| Compound | Symmetry | Case | Theory | Remark | Result |
|---|---|---|---|---|---|
| Ba1 Cd1 Se4 Si1 | #40 | - | ML-DFT-HSE06 | - | predicted energy gap 3.10 eV |
| La$_3$Mo/HfO$_2$ interface | - | - | ML-DFT-r2SCAN | a learned potential made the glass | unrelaxed work of separation 2.97 J m-2 |
| Ca3 Ge3 N10 Ti3 | #147 | interstitial titanium (Ti$_\text{i}$), under the most favorable growth conditions for the defect | ML-r²SCAN with HSE06 band edges | further charges may be stable | defect formation enthalpy with the Fermi energy at midgap 2.29 eV |
| TiN (001)/NiSi (111) | - | - | ML-r²SCAN+rVV10 | this method failed a lab check | separation work 1.88 J m-2 |
| orthorhombic Zn$_2$SnO$_4$ (100) [spinel (110)] on a tetragonal SrHCl (001) substrate | - | - | ML-r²SCAN+rVV10 with HSE06 band edges | - | ΔE$_v$ (Zn$_2$SnO$_4$ relative to SrHCl) -0.40 eV |
| Ag3 Cr1 F1 O4 | #215 | - | ML-DFT-r2SCAN | without LO-TO splitting | highest optical phonon frequency at Γ 850 cm-1 |
| Cs2Fe(SO4)2·6H2O | P21/c | - | ML-r²SCAN+U | without LO-TO splitting | highest optical phonon frequency at Γ 3503 cm-1 |
| Cr2 N6 Si3(01$\bar{1}$2) | #167 | - | ML-DFT-r2SCAN | - | E$_{vac}$ − E$_{VBM}$ 4.98 eV |
| non-crystalline Mg$_{0.45}$Ta$_{0.23}$Al$_{0.22}$Si$_{0.1}$O$_x$ | - | - | ML-DFT-r2SCAN | a learned potential made the glass | ΔE$_f$ -2.98 eV per atom |
| Cu2ScAlO4 | P-3m1 | - | ML-DFT-r2SCAN | - | static dielectric constant κ 10.9 |
| Mn5 O8 | #13 | tantalum incorporated on the manganese sublattice (Ta$_\text{Mn}$), under the most favorable growth conditions for the defect | ML-r²SCAN with HSE06 band edges | further charges may be stable | defect formation enthalpy with the Fermi energy at midgap 0.23 eV |
| ordered In$_2$Se$_{2.5}$Te$_{0.5}$(100) | #12 | - | ML-r²SCAN+rVV10 | - | surface formation energy 0.30 J m-2 |
| OsO2 on O-terminated diamond(001) | - | - | ML-r²SCAN with HSE06 band edges | this method failed a lab check | electron barrier height 3.15 eV |
| Pt1 Ru3 | #221 | Pt_Ru + Ru_Pt antisite pair, charge: 0 | ML-DFT-r2SCAN | - | site-exchange energy for two neighboring atoms 0.19 eV |
| junction between K$_{0.5}$Ag$_{0.5}$NbO$_3$ and NaSbO$_3$, (001) orientation, at the in-plane lattice constant of NdScO$_3$ | - | - | an ML model of a dielectric-dependent hybrid with spin–orbit coupling | this method failed a lab check | ΔE$_c$ (NaSbO$_3$ relative to K$_{0.5}$Ag$_{0.5}$NbO$_3$) -0.75 eV |
| Zr6Ni4Pd3Pt6Rh2 | Cmmm | - | ML-DFT-r2SCAN | - | G 93 GPa |